Machine-learning estimates, not calculations

| formula | method | remark | work of separation [J m⁻²] |
|---|---|---|---|
| YIr2(110) with a TiGa3(112) overlayer | ML-predicted r²SCAN+rVV10 | - | 3.75 |
| t-ZrO2(001) with a CdAs2O6(10-10) overlayer | ML-predicted r²SCAN+rVV10 | - | 2.49 |
| GaAs(110) with a MnSb(10-10) overlayer | ML-predicted r²SCAN+rVV10 | this method failed a lab check: work of separation | 1.33 |
| SrMg2N2(10-11) with a Rb2Te(110) overlayer | ML-predicted r²SCAN+rVV10 | - | 0.33 |